Surrogate-model predictions

{"compound": "3C-SiC", "space_group": "F-43m", "system": "interstitial Cl atom and an extra Mn atom between lattice sites side by side", "method": "ML-estimated HSE06", "charge-neutral pair binding energy [eV]": 1.36}